We note that cerium phosphide (CeP5) has an ML-estimated energy of formation of -0.86 eV/atom. We note that holmium manganese copper oxide (HoMn2CuO8) has an ML-estimated band gap of 1.44 electron-volts.